Every entry in this file is a machine-learned estimate of what the listed functional would return, not a calculated or measured result. Some random noise has been added.

Q: What is the ML-HSE06 E_b (neutral pair from neutral constituents, positive means attraction) for the arsenic–gallium complex (As_S–Ga_Mo) in 2H-MoS2 (P63/mmc)? A: about 0.2 eV.
For the Ag$_{i}$-Zn$_{i}$ associate in alpha-quartz SiO$_2$, the association energy (neutral pair from neutral constituents, positive if bound) at the ML-HSE06 level of theory is 0.2 eV.
When a Ti interstitial defect next to P on the S site in tungstenite (WS2) (P63/mmc) is treated with ML-HSE06, the E_bind for neutral defects (positive means attraction) is 1.9 eV.
Within ML-HSE06, the binding energy (positive if they attract) (between neutral defects) for Br on S's site next to interstitial vanadium in 2H-WS2 (P63/mmc) comes to about 0.7 eV.
For the association energy (energy cost of separating the pair) for neutral pair from neutral constituents for a cobalt–gold defect pair (Co_B–Au_B) in cubic BAs, the ML-HSE06 value is 0.71 eV.
The binding energy (positive if they attract) (between neutral defects) that ML-HSE06 assigns to Ti<sub>i</sub>–H<sub>i</sub> in rutile TiO<sub>2</sub> (P4<sub>2</sub>/mnm, No. 136) is about 0.1 eV.
For Au on Hf's site next to interstitial Ru in HfSiO4 (I41/amd), the binding energy E$_b$ for neutral defects (energy released on pairing) at the ML-HSE06 level of theory is about 5.5 eV.
Applied to a complex of Li substituting for Mo and substitutional As on the Se site at nearest-neighbour separation in single-layer MoSe2, ML-HSE06 gives the neutral binding energy (referenced to the two isolated neutral defects, positive if pairing is favoured) as 0.6 eV.
